| compound | method | remark | rigid work of separation [J m⁻²] |
|---|---|---|---|
| ZrN electrode on a-Al2O3 | ML-r2SCAN meta-GGA | a learned potential made the glass | 2.09 |
| TcTa on amorphous HfSiO4 | ML-r2SCAN meta-GGA | a learned potential made the glass | 2.01 |
| W3Nb on amorphous HfO2 | ML-r2SCAN meta-GGA | a learned potential made the glass | 3.05 |
| crystalline TiWC2 electrode on a-ZrO2, interfacial oxygen 7 nm⁻² | ML-r2SCAN meta-GGA | a learned potential made the glass | 3.08 |
| Co3Fe electrode on a-Al2O3, interfacial oxygen 7 nm⁻² | ML-r2SCAN meta-GGA | a learned potential made the glass | 2.12 |
| crystalline Mo3Ru electrode on a-HfSiO4 | ML-r2SCAN meta-GGA | a learned potential made the glass | 1.78 |
| crystalline TiWC2 electrode on a-HfSiO4, interfacial oxygen 7 nm⁻² | ML-r2SCAN meta-GGA | a learned potential made the glass | 1.53 |
| Ba3Ca electrode on a-SiO2 | ML-r2SCAN meta-GGA | a learned potential made the glass | 3.11 |
| RhTi on amorphous Al2O3 | ML-r2SCAN meta-GGA | a learned potential made the glass | 2.61 |
| largely disordered IrHf electrode on a-Al2O3 | ML-r2SCAN meta-GGA | a learned potential made the glass | 4.01 |
| RuOs electrode on a-ZrO2 | ML-r2SCAN meta-GGA | a learned potential made the glass | 2.28 |
| crystalline TaZrC2 electrode on a-SiO2 | ML-r2SCAN meta-GGA | a learned potential made the glass | 1.05 |
| TiSi3 electrode on a-ZrO2 | ML-r2SCAN meta-GGA | a learned potential made the glass | 1.84 |
| Co3Cr on amorphous ZrO2 | ML-r2SCAN meta-GGA | a learned potential made the glass | 2.33 |
| Zr3Mo electrode on a-HfSiO4 | ML-r2SCAN meta-GGA | a learned potential made the glass | 2.71 |
| crystalline Ru3Zr electrode on a-Al2O3 | ML-r2SCAN meta-GGA | a learned potential made the glass | 3.02 |
| Cu3Au electrode on a-HfSiO4, interfacial oxygen 2 nm⁻² | ML-r2SCAN meta-GGA | a learned potential made the glass | 1.23 |
| crystalline ZrC electrode on a-ZrO2 | ML-r2SCAN meta-GGA | a learned potential made the glass | 2.08 |
| crystalline Ni3Zr electrode on a-ZrO2 | ML-r2SCAN meta-GGA | a learned potential made the glass | 3.52 |
| crystalline Mo3NbN4 on amorphous ZrO2 | ML-r2SCAN meta-GGA | a learned potential made the glass | 2.30 |
| crystalline Ti3AlN4 on amorphous Al2O3 | ML-r2SCAN meta-GGA | a learned potential made the glass | 1.45 |
| crystalline Nb3Mo on amorphous ZrO2 with 2 O/nm² between them | ML-r2SCAN meta-GGA | a learned potential made the glass | 3.30 |
| Ga3Bi electrode on a-HfSiO4, interfacial oxygen 7 nm⁻² | ML-r2SCAN meta-GGA | a learned potential made the glass | 1.79 |
| crystalline MoTi on amorphous Al2O3 with 7 O/nm² between them | ML-r2SCAN meta-GGA | a learned potential made the glass | 2.36 |